Estimated by a model fitted to DFT

## Pca21 Bi2MoO6(100) on Fm-3m LiF(100)
ML-estimated r²SCAN+rVV10 results
work of separation per unit area: 0.5 J/m^2

## rock salt-structured TaN(001)/Sb(0001) interface
ML-estimated r²SCAN+rVV10 results
remark: this method has passed no lab check, and failed one on pairs that react
interface separation energy: 1.2 J/m^2

## WO3(−101)/Nb(110) interface
ML-estimated r²SCAN+rVV10 results
remark: this method failed a lab check: a work of adhesion's change between two substrates
interface separation energy: 1.9 J/m^2

## Cu(100)/RbPrSe2(0001) stack
ML-estimated r²SCAN+rVV10 results
remark: this method failed a lab check: work of separation
work of separation per unit area: 0.4 J/m^2